ML-r2SCAN predicts that LaNiInGe2 [P4/nmm] has a lowest plasmon excitation energy of 14.1 eV.
ML-r2SCAN predicts that Ba2CuAl3F4 [P-4m2] has a lowest plasmon excitation energy of 7.2 eV.
ML-r2SCAN gives Sr8Ir3 [R-3] a lowest plasmon excitation energy of 7.0 eV.
ML-r2SCAN predicts that LaReGeIr8 [Pm] has a lowest plasmon excitation energy of 16.7 eV.
ML-r2SCAN gives Ga8Pb3 [R-3m] a lowest plasmon excitation energy of 12.9 eV.
ML-r2SCAN predicts that La3Mn2P2N3 [I4/mmm] has a lowest plasmon excitation energy of 14.2 eV.
ML-r2SCAN predicts that Hf5Mn6Nb5Cu4 [Fm-3m] has a lowest plasmon excitation energy of 17.0 eV.
ML-r2SCAN predicts that Zn6RhPt2 [P-3m1] has a lowest plasmon excitation energy of 14.4 eV.
ML-r2SCAN predicts that BaPtAuCa [R3m] has a lowest plasmon excitation energy of 8.0 eV.
ML-r2SCAN gives Sc2TaZn10Ni [P4/mmm] a lowest plasmon excitation energy of 14.1 eV.
ML-r2SCAN gives ScNb5N5 [P2/m] a lowest plasmon excitation energy of 17.1 eV.
ML-r2SCAN predicts that CaPd2SiP [I4mm] has a lowest plasmon excitation energy of 15.6 eV.